Machine-learning estimates, not calculations

1. anti-CdI2-structured Ta₂C(011̄1)–Co(0001) interface: surrogate r2SCAN+rVV10 (remark: this method has passed no lab check, and failed one on pairs that react) ideal work of separation (W_sep) 4.11 J m⁻²
2. tetragonal Sr₂Nb₅O₉(001)/tetragonal ZnAl₂Te₄(100) interface: surrogate r2SCAN+rVV10 (remark: this method failed a lab check: work of separation) separation work 0.68 J m⁻²